Machine-learning estimates, not calculations

Task: estimate the ML-predicted r2SCAN+rVV10 result for NbBO4(110) [I4_1/amd] covered by CoSn(0001) [P6/mmm] (remark: this method failed a lab check: work of separation).
Answer: work of separation 1.78 J/m²

Q: What does ML-predicted r2SCAN+rVV10 give for Pd(111) on top of Si-terminated FeSi-type CoSi(111) (remark: this method has passed no lab check, and failed one on pairs that react)?
A: The work of separation is 3.98 J/m².

Task: estimate the ML-predicted r2SCAN+rVV10 result for V3B2(110) [P4/mbm] covered by Ta2C(0001) [P-3m1].
Answer: work of separation 5.94 J/m²

Q: What does ML-predicted r2SCAN+rVV10 give for Ni5Ge3(100) [C2] covered by Mn2Au(001) [I4/mmm]?
A: The work of separation is 3.59 J/m².

Q: What does ML-predicted r2SCAN+rVV10 give for Mg2Ge(110) [Fm-3m] covered by LaOF(101) [P4/nmm]?
A: The work of separation is 0.92 J/m².

Task: estimate the ML-predicted r2SCAN+rVV10 result for Pr2O3(110) [Ia-3] covered by SrTiO3(110) [Pm-3m].
Answer: work of separation 1.62 J/m²

Task: estimate the ML-predicted r2SCAN+rVV10 result for Pmmn Ag3Sn(100) on Pmc21 AlInN2(100) [wurtzite (11-20)] (remark: this method failed a lab check: work of separation).
Answer: work of separation 1.65 J/m²

Task: estimate the ML-predicted r2SCAN+rVV10 result for I4/mmm Mn2Au(001) on Pm-3m Cu3Au(100).
Answer: work of separation 2.81 J/m²

Task: estimate the ML-predicted r2SCAN+rVV10 result for Be(0001) on top of zircon-type HfSiO4(100) (remark: this method failed a lab check: a work of adhesion's change between two substrates).
Answer: work of separation 0.73 J/m²

Q: What does ML-predicted r2SCAN+rVV10 give for Ca(111) on top of rock salt-type VN(110) (remark: this method has passed no lab check, and failed one on pairs that react)?
A: The work of separation is 2.64 J/m².

Task: estimate the ML-predicted r2SCAN+rVV10 result for CdO(100) [Fm-3m] covered by PtSn2(111) [Fm-3m] (remark: this method failed a lab check: work of separation).
Answer: work of separation 0.89 J/m²

Q: What does ML-predicted r2SCAN+rVV10 give for LaCuOS(001) [P4/nmm] covered by SrTiO3(100) [Pm-3m]?
A: The work of separation is 1.64 J/m².

Task: estimate the ML-predicted r2SCAN+rVV10 result for Co(0001) on top of CuAl2-type Mo2B(101) (remark: this method has passed no lab check, and failed one on pairs that react).
Answer: work of separation 4.48 J/m²

Q: What does ML-predicted r2SCAN+rVV10 give for Ge(100) [Fd-3m] covered by CuS2(100) [Pa-3] (remark: this method failed a lab check: work of separation)?
A: The work of separation is 1.08 J/m².

Q: What does ML-predicted r2SCAN+rVV10 give for Li3Sb(111) [Fm-3m] covered by ScNi2(111) [Fd-3m] (remark: this method failed a lab check: work of separation)?
A: The work of separation is 1.68 J/m².

Task: estimate the ML-predicted r2SCAN+rVV10 result for LaVO4(001) [P2_1/c] covered by Ti3B4(001) [Immm] (remark: this method failed a lab check: work of separation).
Answer: work of separation 2.09 J/m²

Q: What does ML-predicted r2SCAN+rVV10 give for Bi2O2Te(103) [I4/mmm] covered by TaSe3(001) [P2_1/m] (remark: this method failed a lab check: work of separation)?
A: The work of separation is 0.45 J/m².

Q: What does ML-predicted r2SCAN+rVV10 give for Ni3S2(10-11) [R32] covered by Pt(110) [Fm-3m]?
A: The work of separation is 2.99 J/m².

Q: What does ML-predicted r2SCAN+rVV10 give for Ca3VN3(010) [Cmcm] covered by B6As(10-11) [R-3m]?
A: The work of separation is 1.1 J/m².

Task: estimate the ML-predicted r2SCAN+rVV10 result for FeNi3(110) [Pm-3m] covered by Ti3O(0001) [P-31c].
Answer: work of separation 5.64 J/m²

Q: What does ML-predicted r2SCAN+rVV10 give for Rh(111) [Fm-3m] covered by La2BiO2(103) [I4/mmm]?
A: The work of separation is 2.25 J/m².

Task: estimate the ML-predicted r2SCAN+rVV10 result for C(110) [Fd-3m] covered by V(110) [Im-3m] (remark: this method failed a lab check: work of separation).
Answer: work of separation 7.25 J/m²

Task: estimate the ML-predicted r2SCAN+rVV10 result for Ru(0001) [P6_3/mmc] covered by Ti3SiC2(0001) [P6_3/mmc].
Answer: work of separation 5.28 J/m²

Q: What does ML-predicted r2SCAN+rVV10 give for Fe3Al2Si4(010) [Cmcm] covered by PdCu3(110) [Pm-3m]?
A: The work of separation is 4.02 J/m².